Approximate values: calculated results with some random noise added.

The approximate HSE06 hybrid DFT binding energy (positive if they attract) (Fermi level at the valence band's top) for the complex formed by Se-site Cl and a Se monovacancy (ClSe–VSe) in zinc-blende ZnSe is -0.5 eV.
The binding energy (positive if they attract) (Fermi level at the valence band's top) for the complex formed by N-site S and a N self-interstitial (S_N–Nᵢ) in wurtzite aluminium nitride (remark: S_N–N_i(+4) has rearranged away from the named sites; S_N–N_i(+4) may not be converged), according to approximate HSE06 hybrid DFT, is -0.30 eV.
Checked the approximate r2SCAN meta-GGA binding energy (positive if they attract) (Zn_Cu(0) + Zn_Cu(+1) → Zn_Cu–Zn_Cu(+1)) for the complex formed by Cu-site Zn and Cu-site Zn (ZnCu–ZnCu) in dicopper oxide (#224) and got about 0.68 eV.
What does approximate r2SCAN meta-GGA give for the binding energy (positive if they attract) (F_O(+1) + N_O(0) → F_O–N_O(+1)) of F on O's site next to N on O's site in theta-Al2O3 (C2/m)? about -0.06 eV.
Within approximate r2SCAN meta-GGA, the binding energy (positive if they attract) (Al_Ti(-1) + Mg_Ti(+1) → Al_Ti–Mg_Ti(0)) for Al on Ti's site next to Mg on Ti's site in anatase TiO2 (I41/amd) (remark: the host may rearrange around Al_Ti–Mg_Ti(0); the host may rearrange around Mg_Ti(+1)) comes to 1.0 eV.
Using approximate HSE06 hybrid DFT, we find that the binding energy (positive if they attract) (Na_Ca(-1) + v_F(-1) → Na_Ca–v_F(-2)) for the complex formed by Ca-site Na and a F monovacancy (NaCa–VF) in cubic calcium difluoride is about -0.40 eV.
In this work, the binding energy (positive if they attract) (B_Si(-1) + C_N(0) → B_Si–C_N(-1)) for B on Si's site next to C on N's site in beta-Si3N4 (P63/m) at the approximate r2SCAN meta-GGA level is about 0.45 eV.
With approximate HSE06 hybrid DFT, the binding energy (positive if they attract) (Hf_Al(-1) + Zr_Al(-1) → Hf_Al–Zr_Al(-2)) for Hf on Al's site next to Zr on Al's site in alpha-Al2O3 (R-3c) is 1.52 eV.
Entry for the complex formed by a substitutional As dopant and H in an interstitial position (As_C–Hᵢ) in diamond (carbon) (remark: As_C–H_i(+2) is lower with its parts further apart): approximate HSE06 hybrid DFT binding energy (positive if they attract) (Fermi level at the valence band's top) = -0.60 eV.
The approximate HSE06 hybrid DFT result for the binding energy (positive if they attract) (Li_Ga(0) + Li_i(+1) → Li_Ga–Li_i(+1)) of the complex formed by Ga-site Li and Li in an interstitial position (Li_Ga–Liᵢ) in β-gallia (#12) is 1.02 eV.
